# Properties predicted by machine learning (not first-principles results)

crystal & symmetry & case & functional & remark & result \\
\hline
aluminum trifluoride (AlF$_3$) & R$\bar{3}$c & sulfur-on-fluorine substitution & ML-r2SCAN with HSE06 band edges & further charges may be stable & (+/0) defect level above the top of the valence band 3.74 eV \\
SrLaAsSe & R3m & ruthenium-on-arsenic substitution & ML-HSE06 & further charges may be stable & (0/-) defect level above the top of the valence band 0.76 eV \\
V5Si3 on GaN(000-1) & - & - & ML-r2SCAN & - & interfacial energy γ 2.19 J/m2 \\
K$_2$Pd(SeO$_4$)$_2$ & P$\bar{1}$ & - & ML-HSE06 & - & high-frequency dielectric constant 2.65 \\